Estimates for ideal, clean interfaces

Crystal & Method & Remark & W$_{sep}$ [J/m²] \\
\hline
Pnma TaVO5(010) on P-3m1 La2O2Se(0001) & ML-r2SCAN+rVV10 & - & 1 \\
PdCoO$_2$(01-15) on top of Ba$_2$ZnSb$_2$(010) & ML-r2SCAN+rVV10 & this method failed a lab check: work of separation & 1.9 \\
KBrO$_3$(11-20) on top of BaMg$_2$P$_2$(10-11) & ML-r2SCAN+rVV10 & - & 0.6 \\
CuZn(110)/NbO(110) (niobium monoxide structure) interface & ML-r2SCAN+rVV10 & this method has passed no lab check, and failed one on pairs that react & 2.4 \\
CuZn(110) on Nb2O5(110) (B-type pentoxide structure) & ML-r2SCAN+rVV10 & this method failed a lab check: a work of adhesion's change between two substrates & 0.9 \\
Al(110) on top of Nb$_2$GaC(10-10) & ML-r2SCAN+rVV10 & - & 2.1 \\
Hf$_5$Si$_3$(0001) on top of Ag$_2$BaGeS$_4$(100) & ML-r2SCAN+rVV10 & this method failed a lab check: work of separation & 2.4 \\
CrB(010) on top of Pt(100) & ML-r2SCAN+rVV10 & - & 6.4 \\
Mg(0001) on top of cubic CdSe(111)A & ML-r2SCAN+rVV10 & this method failed a lab check: work of separation & 1.1 \\
Ta(110)/Co-ended CoSi(111) (FeSi structure) interface & ML-r2SCAN+rVV10 & this method has passed no lab check, and failed one on pairs that react & 4.5 \\
P42/mnm MnO2(100) on Fm-3m GeTe(100) & ML-r2SCAN+rVV10 & - & 0.9 \\
CoSn$_2$(100) on top of Cu$_2$O(111) & ML-r2SCAN+rVV10 & this method failed a lab check: work of separation & 1.4 \\
ZnCr$_2$O$_4$(100) on top of SnF$_4$(001) & ML-r2SCAN+rVV10 & - & 1.6 \\
ThP(100) on top of TiAl(101) & ML-r2SCAN+rVV10 & - & 2.2 \\
CrI$_3$(0001) on top of KYS$_2$(0001) & ML-r2SCAN+rVV10 & - & 0.3 \\
TaS$_3$(10-2) on top of Ta$_4$N$_5$(001) & ML-r2SCAN+rVV10 & - & 0.9 \\